Estimates for ideal, clean interfaces

With ML-r2SCAN+rVV10, we obtain for cubic YMg (100) deposited on cubic ScPt3 (100) a work of separation of 4.47 J/m².

Calculations on tetragonal TaO2 (110) deposited on β-TeO3 (01-12) with ML-r2SCAN+rVV10 (remark: this method failed a lab check: work of separation) yield a work of separation of 4.16 J/m².

With ML-r2SCAN+rVV10, we obtain for SiC (110) (F-43m) deposited on orthorhombic CaBr2 (110) a work of separation of 0.49 J/m².

With ML-r2SCAN+rVV10, we obtain for β-Ta2N (10-10) deposited on tetragonal WSi2 (001) a work of separation of 4.19 J/m².

Calculations on Pbcn Mo2C(010) on Pm-3n Nb3Sn(110) with ML-r2SCAN+rVV10 yield a work of separation of 5.26 J/m².

With ML-r2SCAN+rVV10, we obtain for P4132 Nb3Al2C(100) on C2/m NbAs2(20-1) a work of separation of 2.8 J/m².

With ML-r2SCAN+rVV10, we obtain for P6/mmm CoSn(0001) on Pnma Ni3B(010) a work of separation of 4.52 J/m².

Calculations on cubic ScPd3 (100) deposited on face-centered cubic Pt (111) with ML-r2SCAN+rVV10 yield a work of separation of 4.49 J/m².